Machine-learning estimates for materials that may not exist

With ML-r²SCAN+rVV10, we obtain for a Mo$_{2}$N(100)/Pd$_{4}$S(100) stack (remark: this method failed a lab check) a work of separation of 3.72 J/m².
With ML-r²SCAN+rVV10, we obtain for a Li$_{2}$O(111)/InGaN$_{2}$(110) [wurtzite (10-10)] stack (remark: this method failed a lab check) a work of separation of 1.19 J/m².
Calculations on Y$_{3}$Pa$_{3}$Ge$_{2}$Si$_{9}$ (Pmma) with ML-DFT-r2SCAN yield a bulk modulus of 102 GPa.
Calculations on Ta$_{3}$ReSi$_{8}$ (Cmmm) with ML-DFT-r2SCAN yield a shear modulus of 159 GPa.
With ML-r²SCAN+rVV10 with HSE06 band edges, we obtain for Fm-3m Mg2Ge(111) on Ia-3 Dy2O3(110) (remark: 4f levels left out) a valence offset (film less substrate) of 4.20 eV.
Calculations on aramayoite (Ag$_{3}$BiSb$_{2}$S$_{6}$) with ML-DFT-HSE06 yield an estimated band gap of 1.80 eV.
Calculations on Zr8C7 (P4332) with ML-DFT-r2SCAN yield an estimated band gap of 0.00 eV.
Calculations on La2Sn5 on AlGaN2(10-10) with ML-r²SCAN with HSE06 band edges (remark: this method failed a lab check) yield an electron barrier of 1.89 eV.